Machine-learning estimates, not calculations

orthorhombic nickel monosilicide (001) deposited on cubic SrMg (100) by ML-predicted r2SCAN+rVV10 → work of separation 2.32 J/m2
Pm-3m RuAl(110) on R-3m LiRhO2(10-14) by ML-predicted r2SCAN+rVV10 (remark: this method failed a lab check: work of separation) → work of separation 2.66 J/m2
hexagonal dihafnium sulfide (10-12) deposited on tetragonal molybdenum disilicide (001) by ML-predicted r2SCAN+rVV10 → work of separation 3.68 J/m2
Cu3Au(111) on MgO(110) (rock salt structure) by ML-predicted r2SCAN+rVV10 (remark: this method failed a lab check: a work of adhesion's change between two substrates) → work of separation 1.55 J/m2
α-Pt2Si (101) deposited on tetragonal indium bismuthide (102) by ML-predicted r2SCAN+rVV10 → work of separation 1.45 J/m2
rutile iridium oxide (100) deposited on hexagonal actinium chloride (10-10) by ML-predicted r2SCAN+rVV10 (remark: this method failed a lab check: work of separation) → work of separation 1.27 J/m2
Pm-3m HoHg(110) on F-43m BN(110) by ML-predicted r2SCAN+rVV10 (remark: this method failed a lab check: work of separation) → work of separation 1.8 J/m2
P63/mmc BaAgP(0001) on Pnma BaSi2O5(100) by ML-predicted r2SCAN+rVV10 → work of separation 1.35 J/m2
Pm-3m TmAu(111) on Cmce Ga(111) by ML-predicted r2SCAN+rVV10 → work of separation 2.46 J/m2
Pnma MoGe2(100) on P-3m1 BaMg2As2(10-11) by ML-predicted r2SCAN+rVV10 (remark: this method failed a lab check: work of separation) → work of separation 1.06 J/m2
P-6m2 TaN(11-20) on P4/nmm SrHCl(001) by ML-predicted r2SCAN+rVV10 (remark: this method failed a lab check: work of separation) → work of separation 0.51 J/m2
β-BeO2H2 (011) deposited on cubic calcium sulfide (100) by ML-predicted r2SCAN+rVV10 → work of separation 0.38 J/m2
cubic V3Ge (100) deposited on hexagonal niobium nitride (10-10) by ML-predicted r2SCAN+rVV10 → work of separation 3.14 J/m2
Ce(111) on TiO2(100) (rutile structure) by ML-predicted r2SCAN+rVV10 (remark: this method failed a lab check: a work of adhesion's change between two substrates) → work of separation 2.3 J/m2
Cmcm SrSn(010) on I-42d MgGeAs2(110) by ML-predicted r2SCAN+rVV10 (remark: this method failed a lab check: work of separation) → work of separation 0.84 J/m2
monoclinic Hf2Te (001) deposited on antiperovskite K3OI (100) by ML-predicted r2SCAN+rVV10 (remark: this method failed a lab check: work of separation) → work of separation 1.27 J/m2
trigonal tin disulfide (0001) deposited on orthorhombic ruthenium diantimonide (110) by ML-predicted r2SCAN+rVV10 → work of separation 0.32 J/m2
cubic ruthenium aluminide (111) deposited on orthorhombic Ba2ZnBi2 (110) by ML-predicted r2SCAN+rVV10 (remark: this method failed a lab check: work of separation) → work of separation 2.16 J/m2
P6/mmm NbAu2(10-11) on I4/mcm Mo5Si3(110) by ML-predicted r2SCAN+rVV10 → work of separation 3.58 J/m2
hexagonal tungsten diboride (0001) deposited on rhombohedral Ga3PO7 (11-20) by ML-predicted r2SCAN+rVV10 (remark: this method failed a lab check: work of separation) → work of separation 3.25 J/m2
Fm-3m NiSi2(110) on P4/mmm TaRu(101) by ML-predicted r2SCAN+rVV10 → work of separation 4.26 J/m2
rhombohedral PdCoO2 (0001) deposited on fcc copper (110) by ML-predicted r2SCAN+rVV10 → work of separation 4.15 J/m2
gallium (010) on Sc-terminated scandium diboride (11−21) by ML-predicted r2SCAN+rVV10 (remark: this method has passed no lab check, and failed one on pairs that react) → work of separation 2.48 J/m2
Ti(0001) on Ti-ended Ti2AlC(0001) (211 MAX structure) by ML-predicted r2SCAN+rVV10 (remark: this method has passed no lab check, and failed one on pairs that react) → work of separation 4.25 J/m2